Values estimated by a neural network for real and hypothetical materials (not first-principles results):

MgTaB4Rh3 (Imma, No. 74)
functional: ML-r²SCAN
shear elastic modulus: 114 GPa

nickel palladium tin phosphide (Ni4Pd8Sn11P) (P1, No. 1), (100) facet
functional: ML-RPBE
ΔE_CO* (RPBE): -0.74 eV

Ca3Al2In10Ag4 intermetallic (Immm, No. 71)
functional: ML-r²SCAN
formation enthalpy: -0.24 eV per atom

sodium lithium cadmium chloride (NaLiCdCl4) (Imma, No. 74), Li interstitial migration, ion charge: 1, path: the easiest
functional: ML-r²SCAN+rVV10 on a learned potential's paths
migration barrier: 0.17 eV

B2SbAs (I-42d, No. 122)
functional: ML-r²SCAN and r²SCAN+rVV10
ε(0): 11.0

Ca7GeN6 (Pbcn), (010) surface
functional: ML-r²SCAN+rVV10
E_vac − E_VBM: 2.60 eV

CoSbSe (Pmn21, No. 31)
functional: ML-r²SCAN
shear elastic modulus: 77 GPa

a-(Al2O3)0.3(Ta2O5)0.238(SiO2)0.462
functional: an ML model of a learned potential
ρ: 4.10 g cm⁻³

Fe3Ag3V2 intermetallic (R3m, No. 160), (0001) facet
functional: ML-RPBE
adsorption energy of atomic carbon at the GGA-RPBE level: 4.25 eV

a-(SiO2)0.786(Sc2O3)0.156(TiO2)0.058
functional: ML-r²SCAN
remark: a learned potential made the glass
form. energy: -3.11 eV per atom

a-TiO1.71N0.19/Si interface
functional: ML-r²SCAN with hybrid band edges
remark: a learned potential made the glass; this method failed a lab check
electron barrier height: -0.06 eV

KMnSbCl6 (P312, No. 149)
functional: ML-r²SCAN+U+rVV10
electron band mass: 1.72 m₀

cubic ScAl3 (110) contact on orthorhombic Ba2PdF6 (100)
functional: ML-r²SCAN+rVV10 with HSE06 band edges
remark: this method failed a lab check
n-type barrier height: 1.05 eV

amorphous SiO2/HfO2 interface modified by an oxide layer of 50 at.% P and 50 at.% W on a cation basis
functional: ML-r²SCAN
remark: a learned potential made the glass; this method failed a lab check; the HfO2 is largely crystalline
shift in threshold voltage: -0.353 V

MgCuCoCr3O8 (P1, No. 1)
functional: ML-r²SCAN+U
electron band mass: 8.9 m₀

ordered Mo0.25W0.75C (R3m, No. 160)
functional: ML-r²SCAN
shear elastic modulus: 249 GPa